Estimated by a model fitted to DFT

| Compound | Method | Remark | Result |
|---|---|---|---|
| Hf(0001) deposited on rhombohedral perovskite-type LaAlO₃(10−14) | ML-r2SCAN+rVV10 | this method failed a lab check: a work of adhesion's change between two substrates | interface separation energy 2.4 J/m² |
| Fm-3m CaF2(110) on P21/c LaTaO4(001) | ML-r2SCAN+rVV10 | - | work of separation per unit area 1.46 J/m² |
| film of Y₂C(10-14) [R-3m] on CoGe₂(111) [Cmce] | ML-r2SCAN+rVV10 | - | work of separation per unit area 2.59 J/m² |
| C2/m Hf2Te(001) on Cmcm BaPd(010) | ML-r2SCAN+rVV10 | - | work of separation per unit area 0.88 J/m² |
| film of ZrCl₂(0001) [R3m] on RbF(100) [Fm-3m] | ML-r2SCAN+rVV10 | - | work of separation per unit area 0.13 J/m² |
| film of ScPtSb(110) [F-43m] on KCl(110) [Fm-3m] | ML-r2SCAN+rVV10 | - | work of separation per unit area 0.78 J/m² |
| film of MoC(11-20) [P-6m2] on B(01-12) [R-3m] | ML-r2SCAN+rVV10 | this method failed a lab check: work of separation | work of separation per unit area 4.45 J/m² |
| film of HfSi₂(021) [Cmcm] on MgAu(111) [Pm-3m] | ML-r2SCAN+rVV10 | - | work of separation per unit area 1.99 J/m² |
| Ce(001) on Al-ended Ta2AlC(0001) (211 MAX structure) | ML-r2SCAN+rVV10 | this method has passed no lab check, and failed one on pairs that react | interface separation energy 2.73 J/m² |
| Pa-3 CuS2(110) on P4/nmm LaCuOS(102) | ML-r2SCAN+rVV10 | this method failed a lab check: work of separation | work of separation per unit area 0.78 J/m² |
| film of Ta₃Al₂C(100) [P4₁32] on Sr₄As₂O(001) [I4/mmm] | ML-r2SCAN+rVV10 | this method failed a lab check: work of separation | work of separation per unit area 1.91 J/m² |
| film of CrB₄(101) [Pnnm] on TmAu(100) [Pm-3m] | ML-r2SCAN+rVV10 | - | work of separation per unit area 3.36 J/m² |
| film of ZnSnP₂(110) [I-42d] on CdS(110) [F-43m] | ML-r2SCAN+rVV10 | - | work of separation per unit area 1.42 J/m² |
| I41md TaAs(001) on P21/m Ir4Si5(100) | ML-r2SCAN+rVV10 | - | work of separation per unit area 3.29 J/m² |
| Fddd Sc2Se3(001) on Fddd Sc2S3(001) | ML-r2SCAN+rVV10 | - | work of separation per unit area 1.41 J/m² |
| film of Y₂C(0001) [R-3m] on NaF(100) [Fm-3m] | ML-r2SCAN+rVV10 | this method failed a lab check: work of separation | work of separation per unit area 0.42 J/m² |
| film of GaN(11-20) [P6₃mc] on LaNbO₄(010) [C2/c] | ML-r2SCAN+rVV10 | - | work of separation per unit area 1.73 J/m² |
| film of Ti₅Si₃(10-10) [P6₃/mcm] on CdS(110) [F-43m] | ML-r2SCAN+rVV10 | this method failed a lab check: work of separation | work of separation per unit area 2.51 J/m² |
| film of Co₂FeAl(111) [Fm-3m] on InBi(001) [P4/nmm] | ML-r2SCAN+rVV10 | - | work of separation per unit area 2.26 J/m² |
| film of CuCl(100) [F-43m] on AlGa₃N₄(010) [Cm] [wurtzite (11-20)] | ML-r2SCAN+rVV10 | - | work of separation per unit area 1.25 J/m² |
| film of TbTe(100) [Fm-3m] on ZrC(100) [Fm-3m] | ML-r2SCAN+rVV10 | - | work of separation per unit area 1.04 J/m² |
| P42/n Zr3Ge(100) on Fd-3m YPt2(110) | ML-r2SCAN+rVV10 | - | work of separation per unit area 3.77 J/m² |
| film of Rb₂Se(110) [Fm-3m] on RuSi(110) [P2₁3] | ML-r2SCAN+rVV10 | - | work of separation per unit area 0.9 J/m² |
| film of YGe(001) [Cmcm] on Mg(0001) [P6₃/mmc] | ML-r2SCAN+rVV10 | - | work of separation per unit area 1.39 J/m² |
| Hf(0001) deposited on SiO₂(100) (rutile type) | ML-r2SCAN+rVV10 | this method failed a lab check: a work of adhesion's change between two substrates | interface separation energy 1.41 J/m² |
| film of YSi₂(11-20) [P6/mmm] on Sc₅Si₃(0001) [P6₃/mcm] | ML-r2SCAN+rVV10 | - | work of separation per unit area 2.36 J/m² |
| film of NbC(100) [Fm-3m] on Ba₃SiO₅(001) [I4/mcm] | ML-r2SCAN+rVV10 | this method failed a lab check: work of separation | work of separation per unit area 1.11 J/m² |
| film of BAs(110) [F-43m] on AlInAs₂(112) [P-4m2] [zincblende (110)] | ML-r2SCAN+rVV10 | - | work of separation per unit area 1.3 J/m² |
| film of NbTe₄(100) [P4/mcc] on Pt₂Ge(10-11) [P-62m] | ML-r2SCAN+rVV10 | - | work of separation per unit area 1.43 J/m² |
| film of Ta₃N₅(110) [Cmcm] on Bi₂TeO₆(010) [Cmce] | ML-r2SCAN+rVV10 | - | work of separation per unit area 1.72 J/m² |
| Ce(001) deposited on tungsten carbide-type MoC(10−11) | ML-r2SCAN+rVV10 | this method has passed no lab check, and failed one on pairs that react | interface separation energy 3.48 J/m² |
| Pm-3m Pd3Sn(111) on Fm-3m Ag(111) | ML-r2SCAN+rVV10 | - | work of separation per unit area 2.61 J/m² |